Surrogate-model predictions

Task: estimate the ML-predicted r²SCAN+rVV10 result for Sc5Si3(0001) covered by Mo(110).
Answer: W_sep 3.86 J m-2

Task: estimate the ML-predicted r²SCAN+rVV10 result for Lu2O3(100) covered by TiSi2(010) [Cmcm] (remark: this method failed a lab check: work of separation).
Answer: W_sep 1.42 J m-2

Task: estimate the ML-predicted r²SCAN+rVV10 result for HfS2(0001) covered by RuO2(100) (remark: this method failed a lab check: work of separation).
Answer: W_sep 0.33 J m-2

Task: estimate the ML-predicted r²SCAN+rVV10 result for P21/m Ir4Si5(001) on I-42d CaGeN2(110) (remark: this method failed a lab check: work of separation).
Answer: W_sep 2.61 J m-2

Q: What does ML-predicted r²SCAN+rVV10 give for ThNi2(0001) covered by TiIr3(111)?
A: The W_sep is 4.51 J m-2.

Q: What does ML-predicted r²SCAN+rVV10 give for P-6m2 MoP(10-10) on I4/mmm Ba2ZnN2(001) (remark: this method failed a lab check: work of separation)?
A: The W_sep is 1.23 J m-2.

Q: What does ML-predicted r²SCAN+rVV10 give for P4/mmm BaNb4O6(100) on Pm-3m FeNi3(110)?
A: The W_sep is 3.52 J m-2.

Q: What does ML-predicted r²SCAN+rVV10 give for BaF2(111) covered by NbGa3(112) (remark: this method failed a lab check: work of separation)?
A: The W_sep is 0.67 J m-2.

Q: What does ML-predicted r²SCAN+rVV10 give for Pnma TiB(101) on Pmn21 Cu2MgSiS4(010) (remark: this method failed a lab check: work of separation)?
A: The W_sep is 2.18 J m-2.

Task: estimate the ML-predicted r²SCAN+rVV10 result for YSi(010) covered by LiPb(10-11).
Answer: W_sep 1.43 J m-2

Task: estimate the ML-predicted r²SCAN+rVV10 result for NbIr3(111) covered by NiSi2(110).
Answer: W_sep 4.33 J m-2

Task: estimate the ML-predicted r²SCAN+rVV10 result for KLaS2(10-11) covered by Sn(110) (remark: this method failed a lab check: work of separation).
Answer: W_sep 0.54 J m-2